# Surrogate-model predictions

Task: estimate the ML-r2SCAN result for the (114) surface plane of BaCdZn2O4 [I-42m].
Answer: E_surf 0.8 J m⁻²

Q: What does ML-HSE06+SOC give for the junction between Si0.125Ge0.8125Sn0.0625 and Ge0.9375Si0.0625 (substrate: Si0.78125Ge0.21875(001)) (remark: this method failed a lab check)?
A: The CBO (Si0.0625Ge0.9375 relative to Si0.125Ge0.8125Sn0.0625) is 0.1 eV.